According to ML-r2SCAN, Rb4Au7Sn2 in R-3m has an energy of formation of -0.35 eV per atom. At the ML-r2SCAN with HSE06 band edges level, ZnTe(001) covered by YCu5 (remark: this method failed a lab check) shows an electron barrier of 0.86 eV. At the ML-r2SCAN with HSE06 band edges level, Si(110) covered by AuCu, with Ga segregated at the interface (remark: this method failed a lab check) shows an electron barrier of 0.68 eV. At the ML model of the study of adsorption in HSE06 (starting from r2SCAN's structures) level, the (111) facet of Mg2V2O7 (magnesium pyrovanadate) in C2/m shows an adsorption energy of CO by HSE06 of -0.33 eV. At the ML-PBEsol level, AuIr5Tl2H in P4/mmm shows a shear modulus of 65 GPa. According to ML-r2SCAN, one barium and one calcium atom with their lattice sites swapped in Ba3CaTi4O12 in I4mm (charge: 0) has an energy to exchange two nearby atoms of -0.10 eV. According to ML-r2SCAN+rVV10, Au(111) on top of rhombohedral LaAlO3(0001) (remark: this method failed a lab check) has a work of separation of 0.68 J/m². At the ML-HSE06 level, AgCu2O(BO3) in Pbca shows an estimated band gap of 2.84 eV. According to ML-r2SCAN with HSE06 band edges, N on O's site in CaO in Fm-3m (remark: further charges may be stable) has a transition level above valence band (+1/0) of 1.06 eV. According to ML-r2SCAN with HSE06 band edges, Fe on Tb's site in TbSF in P4/nmm (in the growth that favours it most) (remark: further charges may be stable) has a formation energy with Fermi level in mid gap of 1.96 eV. According to ML-r2SCAN+rVV10, the Ga(010)–Ti-terminated Ti2AlN(0001) (211 MAX type) interface (remark: this method failed a lab check) has a work of separation of 3.78 J/m². At the ML-HSE06 + spin-orbit coupling level, the AlAs0.4375Sb0.5625/In0.25Ga0.75As0.5625Sb0.4375 heterojunction, coherently strained to (001)-oriented GaAs (remark: this method failed a lab check) shows a hole barrier from the first layer into the second of -0.43 eV.